Machine-learning estimates, not calculations

estimated HSE06 hybrid DFT run on MgO (Fm-3m), N on O's site next to interstitial vanadium (V, which isn't a vacancy) finished: binding energy Eb ((N_O–vanadium_i)^••• from N_O^× + vanadium_i^•••, positive if bound) = 0.65 eV
ML-predicted HSE06 run on 2H-MoS2, Lu on the Mo site beside substitutional La on the Mo sublattice finished: binding energy for La_Mo(+1) + Lu_Mo(-1) → La_Mo–Lu_Mo(0) = 0.76 eV
ML-predicted HSE06 run on tetragonal SrTiO3 (I4/mcm), interstitial Cr next to interstitial Cr finished: binding energy in the neutral charge state = 0.48 eV
estimated HSE06 run on monoclinic HfO2, complex of a vacancy on the oxygen site and interstitial copper finished: binding energy (positive if they attract) (between neutral defects) = 1.71 eV
surrogate HSE06 run on 4H-SiC, substitutional N on the C site as a nearest neighbour of Ga occupying one C site finished: energy lowering upon pairing, Ga_C(+1) + N_C(+1) → Ga_C–N_C(+2) = 0 eV
ML-predicted HSE06 run on β-Si3N4, Nb_Si-Zn_Si complex finished: binding energy (attraction positive) for Nb_Si(+1) + Zn_Si(-2) → Nb_Si–Zn_Si(-1) = 1.55 eV
estimated HSE06 run on wurtzite AlN (P63mc), Cd atom occupying an Al site paired with a Mg atom occupying an Al site finished: fixed-charge binding energy (q = 0) = 0.24 eV
surrogate HSE06 run on bixbyite In2O3, Mo on In's site next to interstitial Li finished: binding energy (positive if they attract) (Mo_In(+1) + Li_i(+1) → Mo_In–Li_i(+2)) = -0.32 eV
surrogate HSE06 run on silicon, Mo_Si substitutional defect next to B occupying one Si site finished: binding energy (Fermi level at the valence band's top) = 0.89 eV
ML-predicted HSE06 run on sinoite (Si2N2O), extra Cl atom between lattice sites and As substituting for N on neighbouring sites finished: binding energy (positive if they attract) (As_N(-2) + Cl_i(-1) → As_N–Cl_i(-3)) = 0.65 eV
surrogate HSE06 run on zinc-blende GaAs, Se_As-Cu_i pair finished: binding energy of the complex formed via Se_As(+1) + Cu_i(+1) → Se_As–Cu_i(+2) = -0.3 eV
ML-predicted HSE06 run on α-Al2O3, missing Al atom paired with interstitial Fe finished: fixed-charge binding energy for v_Al(-1) + Fe_i(+3) → v_Al–Fe_i(+2) = 4.25 eV